Machine-learning estimates, not calculations

compound, symmetry, case, method, remark, result
rutile GeO2, No. 136, sulfur incorporated on the oxygen sublattice complexed with a potassium interstitial defect, estimated hybrid DFT (HSE06), shallow levels aren't counted, (3+/5+) charge transition level above the VBM 0.21 eV
corundum (Al2O3), -, silver incorporated on the aluminum sublattice complexed with a potassium interstitial defect, surrogate hybrid DFT (HSE06), -, "binding energy (Ag(Al)^0 + K(i)^+ ⇌ (Ag(Al)–K(i))^+, energy cost of separating the pair) 0.63 eV"
HfO2, No. 29, magnesium incorporated on the hafnium sublattice complexed with a lithium interstitial defect, ML-hybrid DFT (HSE06), -, "binding energy (E_F = E_v + E_g/2, energy cost of separating the pair) 1.04 eV"
monoclinic ZrO2, P21/c, Mg on Zr's site next to W on Zr's site, surrogate hybrid DFT (HSE06), shallow levels aren't counted, (-/0) charge transition level above the VBM 3.4 eV
GaAs, -, beryllium incorporated on the gallium sublattice complexed with bromine incorporated on the arsenic sublattice, surrogate hybrid DFT (HSE06), -, "binding energy (Be(Ga)^- + Br(As)^0 ⇌ (Be(Ga)–Br(As))^-, energy cost of separating the pair) 0.44 eV"
ZnTe, -, missing tellurium atom complexed with a beryllium interstitial defect, ML-hybrid DFT (HSE06), -, "binding energy (v(Te)^0 + Be(i)^2+ ⇌ (v(Te)–Be(i))^2+, energy cost of separating the pair) 0.94 eV"
beta-Si3N4, P63/m, S on N's site next to a vacancy of N, surrogate hybrid DFT (HSE06), -, "binding energy (E_F = E_v + E_g/2, energy cost of separating the pair) 1.59 eV"
4H-SiC, P63mc, Ga on Si's site next to S on Si's site, estimated hybrid DFT (HSE06), shallow levels aren't counted, (0/+) charge transition level above the VBM 2.37 eV
Si2N2O, No. 36, "migration of the Se(N)–v(N) pair, orthorhombic, q=+2", ML-hybrid DFT (HSE06), -, migration barrier 4.62 eV
hexagonal La2O3, No. 164, fluorine incorporated on the oxygen sublattice complexed with rhenium incorporated on the lanthanum sublattice, ML-hybrid DFT (HSE06), -, "binding energy (neutral pair from neutral constituents, energy cost of separating the pair) 0.91 eV"
HfZrO4, Pc, "Ag migration by the interstitial mechanism, ordered ferroelectric, charge 0", surrogate hybrid DFT (HSE06), -, migration barrier 1.19 eV
GaN, -, carbon incorporated on the nitrogen sublattice complexed with a nickel interstitial defect, surrogate hybrid DFT (HSE06), -, "binding energy (E_F = E_v + E_g/2, energy cost of separating the pair) 1.04 eV"